Crystal	Symmetry	Case	Theory	Remark	Result
Mn<sub>2</sub>AlTe<sub>4</sub>	#227	-	ML-r²SCAN	-	mean linear CTE at 300 K 11 10⁻⁶/K
Li<sub>2</sub>PtTl(110) surface	#216	-	ML-r²SCAN	-	work function φ 3.8 eV
Ba5Nb4O15	P-3m1	C on O's site	ML-r2SCAN with HSE06 band edges	further charges may be stable	E(0/-1) - E<sub>VBM</sub> 2.6 eV
Cu<sub>24</sub>Ge<sub>31</sub>Te<sub>34</sub>S<sub>11</sub> glass (at.%)	-	-	ML-r2SCAN+rVV10	a learned potential made the glass	elastic modulus (E) 35 GPa
ScAl7N8	Cm	Co on Sc's site, in the growth that favours it most	ML-r2SCAN with HSE06 band edges	further charges may be stable	energy of defect formation with the Fermi level at the gap centre 1.1 eV
Ti<sub>2</sub>Tl<sub>2</sub>N(0001) surface	#194	-	ML-r²SCAN	-	work function φ 4.2 eV
amorphous Sr0.6Sn0.4O1.4 on 4H-SiC	-	-	ML-r2SCAN with hybrid band edges	a learned potential made the glass; this method failed a lab check	conduction band discontinuity ΔE<sub>c</sub> (positive if higher in Sr<sub>0.6</sub>Sn<sub>0.4</sub>O<sub>1.4</sub>) -1.1 eV
Sr2Pd6GaSi	C2/m	-	ML-r²SCAN	-	predicted band gap 0.0 eV
Mn<sub>3</sub>Cr	#11	-	ML-r²SCAN	-	predicted band gap 0.0 eV
MnNbO4	P2/c	-	ML-r2SCAN+U	-	predicted band gap 0.9 eV
LaPd<sub>2</sub>SnAs	#129	-	ML-r²SCAN	-	predicted band gap 0.0 eV
Th2Ta2GaTc	Amm2	(302) surface	ML-r²SCAN	-	work function φ 3.5 eV
Cmcm ZrSi(001) on Fd-3m MgSc2S4(110)	-	-	ML-r2SCAN+rVV10 with HSE06 band edges	this method failed a lab check	electron Schottky barrier 0.2 eV
crystalline Ni3Nb on amorphous Al2O3 with 7 O/nm² between them	-	-	ML-r²SCAN	a learned potential made the glass; this method failed a lab check	effective work function of the metal on the dielectric 5.0 eV
Pd5In3 on Si(111), with segregated Ge	-	-	ML-r²SCAN	-	interfacial energy per unit area (γ<sub>int</sub>) 0.3 J/m2
Ni<sub>2</sub>MnGeO<sub>6</sub>	#1	-	ML-r²SCAN	without LO-TO splitting	top zone-centre optical mode 696 cm-1
Pt<sub>3</sub>Pb/c-BN(001) Schottky junction	-	-	ML-r²SCAN	-	interfacial energy per unit area (γ<sub>int</sub>) 4.2 J/m2
P63/mmc Pt2Si3(0001) on P63/mmc PtSb(10-11), fit 3	-	-	ML-r2SCAN+rVV10	this method failed a lab check	work of separation 2.7 J/m2
Pb<sub>12</sub>V<sub>7</sub>TcO<sub>32</sub>	#1	-	ML-r²SCAN	-	shear modulus G 23 GPa
HoRuTe<sub>3</sub>(210) surface	#221	-	ML-r2SCAN+rVV10	-	surface energy per unit area 0.5 J/m2
CaYCuS<sub>3</sub>	#62	-	ML-HSE06	-	predicted band gap 2.1 eV
SiO<sub>2</sub>–P<sub>2</sub>O<sub>5</sub>–Al<sub>2</sub>O<sub>3</sub> glass (91.3 mol% SiO<sub>2</sub>, 6.5 mol% P<sub>2</sub>O<sub>5</sub>, 2.2 mol% Al<sub>2</sub>O<sub>3</sub>)	-	-	ML-r²SCAN	a learned potential made the glass	dielectric constant κ (static) 3.9
Ba<sub>6</sub>Cr<sub>8</sub>S<sub>15</sub>(101) surface	#87	from the bulk band edges	ML-r²SCAN	-	ionisation energy 3.8 eV
Pt<sub>2</sub>Sc<sub>2</sub>O<sub>7</sub>	#227	temperature: 300	ML-r²SCAN	-	direction-averaged phonon thermal conductivity of the isotopically pure crystal at 300 K from the Boltzmann transport equation with r2SCAN 16 W m⁻¹ K⁻¹
NiTe<sub>2</sub>/1L-MoTe<sub>2</sub>	-	-	ML-r2SCAN+rVV10	-	unrelaxed work of separation W<sub>sep</sub> 0.3 J/m2
Mn<sub>4</sub>Fe<sub>3</sub>Cu<sub>4</sub>Ni<sub>3</sub>	#131	-	ML-r²SCAN	-	predicted band gap 0.0 eV
La2InGa3SiIr2Pt4	P-4m2	-	ML-r²SCAN	-	formation energy from the elements -0.9 eV atom⁻¹
SrGe4O9	C2	-	ML-r2SCAN and HSE06	-	electronic dielectric constant 3.2
Hf6TiN8	P63mc	neutral N vacancy, N-rich	ML-r²SCAN	-	defect formation enthalpy ΔH<sub>f</sub> 3.6 eV
Sr(0001)/SrZn<sub>2</sub>P<sub>2</sub>(0001) contact	-	-	ML-r2SCAN+rVV10 with HSE06 band edges	this method failed a lab check	electron Schottky barrier 0.6 eV
film of YCuO<sub>2</sub>(11-20) on Si(110)	-	-	ML-r2SCAN+rVV10 with HSE06 band edges	-	valence band discontinuity ΔE<sub>v</sub> (positive if higher in YCuO<sub>2</sub>) -1.6 eV
Ni<sub>5</sub>Ga<sub>2</sub>SiPd<sub>2</sub>	#127	-	ML-r²SCAN	-	shear modulus G 61 GPa